Values estimated by a neural network for real and hypothetical materials (not calculations)

compound & space group & theory & efficiency of an ideal solar cell 0.5 μm thick by direct absorption [%] \\
\hline
Rb$_{7}$BaSr$_{7}$U$_{7}$Cu$_{6}$O$_{32}$ & P1 & ML-r2SCAN+U shifted to the HSE06 gap & 10.1 \\
LaLuTe$_{3}$ & Pnma & ML-r2SCAN+rVV10 shifted to the HSE06 gap & 13.1 \\
SrMgNi(AsO4)2 & P-1 & ML-r2SCAN+U shifted to the HSE06 gap & 0.0 \\
K$_{6}$OI$_{2}$F$_{2}$ & C2/m & ML-r2SCAN+rVV10 shifted to the HSE06 gap & 1.6 \\
SrZnSiS$_{4}$ & Fdd2 & ML-r2SCAN+rVV10 shifted to the HSE06 gap & 0.0 \\
Na2SbBr5 & P-1 & ML-r2SCAN+rVV10 shifted to the HSE06 gap & 1.4 \\
MgCdTi$_{2}$O$_{6}$ & C2/c & ML-r2SCAN shifted to the HSE06 gap & 0.1 \\
PbBiSbO$_{4}$ & Imma & ML-r2SCAN+U shifted to the HSE06 gap & 6.8 \\
KCdAl$_{3}$O$_{6}$ & C2/c & ML-r2SCAN shifted to the HSE06 gap & 0.0 \\
Ba$_{6}$SeS$_{5}$ & C2/m & ML-r2SCAN+rVV10 shifted to the HSE06 gap & 2.5 \\
Cs2NaGdP2 & Ibam & ML-r2SCAN+rVV10 shifted to the HSE06 gap & 15.0 \\
TlRbPdSe$_{2}$ & Imm2 & ML-r2SCAN+rVV10 shifted to the HSE06 gap & 14.6 \\
TlAu(SO$_{4}$)$_{2}$ & C2/m & ML-r2SCAN+U shifted to the HSE06 gap & 1.6 \\
Na$_{3}$ScF$_{6}$ & Fmmm & ML-r2SCAN shifted to the HSE06 gap & 0.0 \\
CsCo(CO$_{3}$)$_{2}$ & P-1 & ML-r2SCAN+U shifted to the HSE06 gap & 2.8 \\
K$_{4}$NaLi$_{3}$Mn$_{4}$Se$_{8}$ & I-4m2 & ML-r2SCAN shifted to the HSE06 gap & 1.5 \\
AgSc$_{3}$O$_{6}$ & P2/m & ML-r2SCAN shifted to the HSE06 gap & 12.5 \\
Ba$_{3}$AsP & Cmmm & ML-r2SCAN+rVV10 shifted to the HSE06 gap & 18.5 \\
C$_{13}$H$_{16}$N$_{4}$O$_{7}$ & P-1 & ML-r2SCAN+rVV10 shifted to the HSE06 gap & 3.0 \\
H$_{8}$C$_{20}$SBr$_{8}$N$_{4}$O$_{3}$ & C2/m & ML-r2SCAN+rVV10 shifted to the HSE06 gap & 5.8 \\
Na2BeS2 & Ibam & ML-r2SCAN+rVV10 shifted to the HSE06 gap & 0.0 \\
Fr3Hf2P5S18 & Fmm2 & ML-r2SCAN+rVV10 shifted to the HSE06 gap & 1.9 \\
KInF3 & C2/m & ML-r2SCAN shifted to the HSE06 gap & 0.0 \\
MgNi$_{3}$(As$_{2}$O$_{7}$)$_{2}$ & P2$_{1}$/c & ML-r2SCAN+U shifted to the HSE06 gap & 0.1 \\